Estimates, from a fitted model

# ML-estimated band gap [eV]
RuS$_{1.425}$Te$_{0.475}$, 1.10
Pb$_{2}$Zr$_{4}$O$_{9}$F$_{2}$ (No. 12), 3.83
PCl$_{2.98}$Ge$_{0.02}$, 4.22
Ca$_{5}$Br$_{6}$F$_{28}$, 4.27
Eu$_{4}$Ti(SeO)$_{4}$, 0.85
Cr$_{2}$CdTe$_{0.2}$S$_{3.8}$ (No. 227), 1.57
Cs$_{2}$ZrBr$_{2}$Cl$_{4}$, 4.05
Y2K0.3O2.336I0.584, 2.66
K$_{2}$InCuS$_{4}$, 1.99
GdNaO$_{7}$V$_{2}$, 2.97
HoGa$_{3}$Cl$_{12}$ (No. 151), 5.70
EuMgSnS$_{4}$, 2.04
CdGa$_{2}$Si$_{2}$Se$_{7}$S, 2.74
Cd$_{2}$SiO$_{2}$Se$_{2}$, 2.54
AgSn$_{0.44}$Bi$_{0.56}$Se$_{2}$, 0.62
Mg$_{3}$Tl$_{2}$O$_{4}$, 3.14
Nd$_{3}$Se$_{2}$F$_{4}$, 2.92
Sn$_{0.94}$Ge$_{0.06}$Sb$_{2}$Te$_{4}$, 0.34
LiAg$_{3}$(TiO$_{3}$)$_{2}$, 2.77
LaSeClO$_{3}$, 5.24
MgMn(SiO$_{3}$)$_{2}$ (No. 15), 5.74
SrFeSeO, 1.53
CdTe0.29Se0.71, 1.48
K3Ta1.94V0.06AsS11, 2.10